ML-HSE06 predicts that Na9Li6P5Se15 [P213] has an optical dielectric constant of 4.54.

ML-r2SCAN on a learned potential's paths gives Al diffusing interstitially in YRhAl [Pnma] (path: the easiest) a migration barrier of 0.65 eV.